Surrogate-model predictions

ML-estimated r2SCAN meta-GGA run on zincblende ZnS, diffusion of interstitial germanium, q=0 finished: migration barrier = 0.75 eV
ML-predicted HSE06 hybrid DFT run on C-type Sc2O3, C_O–As_Sc pair (remark: shallow levels aren't counted) finished: transition level above valence band (-2/-4) = 5.32 eV
ML-predicted HSE06 hybrid DFT run on Hf1 O4 Si1 (I4_1/amd), K_i–P_Si pair finished: binding energy (positive if they attract) (P_Si(-1) + K_i(-1) → P_Si–K_i(-2)) = 1.9 eV
surrogate HSE06 hybrid DFT run on hexagonal GaN, Re_Ga–Be_Ga pair finished: binding energy (positive if they attract) (between neutral defects) = 2.75 eV
ML-HSE06 hybrid DFT run on rutile SnO2, Zr_Sn–W_Sn pair finished: binding energy (positive if they attract) (Fermi level at the conduction band's bottom) = 0.15 eV
ML-estimated HSE06 hybrid DFT run on zincblende CdTe (F-43m), Ti_Cd–Sn_Cd pair (remark: shallow levels aren't counted) finished: transition level below conduction band (+2/0) = 0.59 eV
ML-predicted r2SCAN meta-GGA run on HfO2 (P21/c), N migration by the interstitial mechanism, monoclinic, charge -3 finished: migration barrier = 2.33 eV
ML-estimated r2SCAN meta-GGA run on 4H-SiC, V_Si-mediated Ru_Si diffusion, q=+1 finished: migration barrier = 5.06 eV
ML-predicted HSE06 hybrid DFT run on anatase TiO2 (I41/amd), P on Ti's site next to Si on Ti's site finished: binding energy (positive if they attract) (P_Ti(+1) + Si_Ti(+1) → P_Ti–Si_Ti(+2)) = 0.38 eV
ML-estimated HSE06 hybrid DFT run on 2H-WSe2, Lu_W–Al_W pair finished: binding energy (positive if they attract) (Al_W(-1) + Lu_W(0) → Al_W–Lu_W(-1)) = 0.93 eV
surrogate HSE06 hybrid DFT run on α-Al2O3 (R-3c), Ti_Al–Sb_Al pair finished: binding energy (positive if they attract) (Sb_Al(0) + Ti_Al(0) → Sb_Al–Ti_Al(0)) = 0.4 eV
surrogate HSE06 hybrid DFT run on low quartz (SiO2), Te_O–Sn_Si pair (remark: shallow levels aren't counted) finished: transition level above valence band (+1/0) = 2.17 eV